{"formula": "SrAlTaO5", "sg": "C2/c, no. 15", "xc": "ML-r²SCAN, without spin-orbit coupling, over all directions", "m_e* [m₀]": 1.44}
{"formula": "C15H13Cl4O3Zn", "sg": "Pc, no. 7", "xc": "ML-r²SCAN+rVV10", "m_e* [m₀]": 8.8}
{"formula": "ML HfS2 contacted by Rh(111)", "xc": "ML-r²SCAN+rVV10", "unrelaxed work of separation W_sep [J/m^2]": 1.64}
{"formula": "Ag3Pt gate electrode on a-HfO2", "xc": "ML-r²SCAN", "remark": "a learned potential made the glass", "unrelaxed work of separation [J/m^2]": 0.74}
{"formula": "(112)-oriented CoCu2Ge2Ir3 surface", "sg": "I4/mmm, no. 139", "xc": "an ML model of the study of adsorption in HSE06+D4 (starting from r²SCAN's structures)", "hydrogen adsorption energy E_ads at the HSE06-D4 level [eV]": -0.99}
{"formula": "P63/mmc CuS(0001) on Fd-3m C(111)", "xc": "ML-r²SCAN+rVV10", "remark": "this method failed a lab check", "work of separation (WoS) [J/m^2]": 2.63}
{"formula": "NaMg8Mn2ScV3Pt15", "sg": "P1, no. 1", "xc": "ML-r²SCAN+U", "K_0 [GPa]": 143}
{"formula": "Mg5N2Te2", "sg": "Pbam", "xc": "ML-r²SCAN+rVV10", "m_e* [m₀]": 0.258}
{"formula": "P-3m1 CaMg2As2(10-11) on I4/mmm KAgO(101)", "xc": "ML-r²SCAN+rVV10 with HSE06 band edges", "valence-band offset (CaMg2As2 minus KAgO) [eV]": 2.15}
{"formula": "β-Al1.25Ga0.75O3/β-Al0.5In0.25Ga1.25O3 on β-Ga2O3(−201)", "xc": "an ML model of a dielectric-dependent hybrid with spin–orbit coupling", "remark": "this method failed a lab check", "valence-band offset (β-Al1.25Ga0.75O3 minus β-Al0.5In0.25Ga1.25O3) [eV]": -0.42}
{"formula": "Mn2NbAs4SO15", "sg": "P1", "xc": "ML-r²SCAN+U", "hole mass [m₀]": 14.6}
{"formula": "cubic SrSe(100) on top of orthorhombic Ca2SnO4(010)", "xc": "ML-r²SCAN+rVV10 with HSE06 band edges", "valence-band offset (SrSe minus Ca2SnO4) [eV]": 1.86}
{"formula": "(001)-oriented Hf2MgGe3 surface", "sg": "Amm2, no. 38", "xc": "ML-RPBE", "nitrogen adsorption energy calculated with the RPBE functional [eV]": -0.05}
{"formula": "glassy Sn0.2Ge0.16As0.18Se0.46", "xc": "ML-r²SCAN with HSE06's shift", "remark": "a learned potential made the glass; this method failed a lab check", "predicted Tauc band gap [eV]": 0.90}
{"formula": "Ba4OBr6", "sg": "P63mc, no. 186", "xc": "ML-r²SCAN", "average LTC at room temperature excluding isotope scattering, from r2SCAN Boltzmann transport calculations [W m-1 K-1]": 0.63}
{"formula": "C2H3ClCuN", "sg": "Pnma, no. 62", "xc": "ML-r²SCAN+rVV10", "predicted band gap E_g [eV]": 2.29}
{"formula": "Np2O5Cl4", "sg": "P-1, no. 2", "xc": "ML-r²SCAN+rVV10 and HSE06", "high-frequency relative permittivity": 3.92}
{"formula": "(10-14)-oriented SrCdS2 surface", "sg": "R-3m, no. 166", "xc": "ML-r²SCAN+rVV10", "IP [eV]": 4.97}
{"formula": "amorphous In45Ga29Sb26 oxide", "xc": "ML-r²SCAN+rVV10", "remark": "a learned potential made the glass", "volumetric mass density [g/cm^3]": 6.27}
{"formula": "Ta12WO33", "sg": "C2, no. 5", "case": "paired W-on-Ta and Ta-on-W antisites, charge: 0", "xc": "ML-r²SCAN", "site-exchange energy for two neighboring atoms [eV]": 0.82}
{"formula": "Ti2VN3", "sg": "P63/mmc", "case": "(0001) surface", "xc": "ML-r²SCAN", "specific surface energy [J/m^2]": 2.77}
{"formula": "W4MoSe4", "sg": "I4/m", "case": "(110) surface", "xc": "ML-RPBE", "hydrogen adsorption energy calculated with the RPBE functional [eV]": 0.20}
{"formula": "Si3Bi2C3O15", "sg": "P-421m, no. 113", "xc": "ML-HSE", "predicted band gap E_g [eV]": 5.20}
{"formula": "ordered Na0.75Li0.25Cl", "sg": "Pmn21, no. 31", "xc": "ML-r²SCAN", "modulus of rigidity [GPa]": 6.9}
{"formula": "Sr6Mg23Bi", "sg": "Fm-3m, no. 225", "xc": "ML-r²SCAN, quasi-harmonic to first order", "direction-averaged linear expansion coefficient α_L(300 K) computed with the r2SCAN functional [ppm/K]": 19.3}
{"formula": "ZrW2O8", "sg": "C2/m, no. 12", "xc": "ML-HSE", "predicted band gap E_g [eV]": 4.76}
{"formula": "Zr3Ir/Si(110) Schottky contact", "xc": "ML-r²SCAN", "interface energy [J/m^2]": -0.37}
{"formula": "BaAg2(CO3)2", "sg": "P-3", "xc": "ML-HSE", "high-frequency relative permittivity": 2.88}
{"formula": "Cr2In3", "sg": "I4/mmm, no. 139", "xc": "ML-r²SCAN+rVV10", "predicted band gap E_g [eV]": 0.00}
{"formula": "P4/nmm LaOF(001) on Cmc21 Sr2Nb2O7(010)", "xc": "ML-r²SCAN+rVV10 with HSE06 band edges", "valence-band offset (LaOF minus Sr2Nb2O7) [eV]": 1.21}
{"formula": "CaB4O6F2", "sg": "P-1, no. 2", "case": "neutral V_F center, F-rich chemical potentials", "xc": "ML-r²SCAN", "formation enthalpy [eV]": 6.68}
{"formula": "fcc Pt", "case": "dilute Co dopant", "xc": "ML-r²SCAN", "solution enthalpy referenced to the pure solute element [eV]": -0.65}